All values below are estimates from a machine-learned model of what the named method would give, not calculations or measurements. Some random noise has been added.

For a film of CuPd(110) on YVO4(100) with S at a dose of 3.4e14 cm^-2 at the interface (remark: not checked against measurements), the interfacial work of separation (both surfaces relaxed, impurity retained by the one that binds it more strongly) expected from ML-predicted DFT (r2SCAN) is about 0.0 J/m^2.
With exchange and correlation described by ML-predicted r2SCAN+rVV10, the work of separation (relaxed, with the impurity staying on whichever surface gives the lower energy) for the Cu(111)/La2SiO5(100) boundary decorated with an amount of Mn equivalent to 0.28 ML (remark: this method failed a lab check: a work of adhesion's change between two substrates) is 1.58 J/m^2.
Next is an interface holding 8.5 atoms/nm² of Si between Ag(001) and MoO2(100) (remark: this method has passed no lab check, and failed one on pairs that react), where ML-predicted r2SCAN+rVV10 puts the relaxed film-substrate work of separation at 1.6 J/m^2.
This section concerns tetragonal zirconia-type ZrO2(101) covered first with 2.57 ML of C and then with Bi(0001) (remark: this method failed a lab check: a work of adhesion's change between two substrates), whose relaxed separation work (lower of the values for leaving the impurity on the film or on the substrate) in ML-predicted r2SCAN+rVV10 is about 1.0 J/m^2.
The ML-predicted DFT (r2SCAN) value of the relaxed work of separation (impurity left on the energetically preferred surface) for an interface holding S at 0.19 monolayer coverage between In(101) and Ti-terminated Ti5Si3(0001) (remark: not checked against measurements) is 1.2 J/m^2.
For a film of Pb(111) on B-terminated VB2(0001) with 0.57 ML of O at the interface (remark: not checked against measurements), ML-predicted DFT (r2SCAN) gives the relaxed interfacial work of separation as 0.9 J/m^2.
Density functional theory with ML-predicted DFT (r2SCAN) puts the relaxed separation energy per unit area for the Ni(111)/ZnTiO3(0001) interface with 6.0 H atoms per square nanometre (remark: not checked against measurements) at about 0.3 J/m^2.
ML-predicted r2SCAN+rVV10 puts the relaxed work of separation (impurity left on the energetically preferred surface) for an overlayer of Na(110) on baddeleyite-type ZrO2(111) with 11.1 atoms/nm² of N at the buried interface (remark: this method failed a lab check: a work of adhesion's change between two substrates) at 0.5 J/m^2.
Note that the ML-predicted DFT (r2SCAN) film-substrate work of separation (including relaxation, with the impurity remaining on the surface where it is more stable) for β-gallia-type Al2O3(100) coated with Sn(100), with Ti at 0.80 monolayer coverage at the boundary (remark: not checked against measurements) is about 0.25 J/m^2.
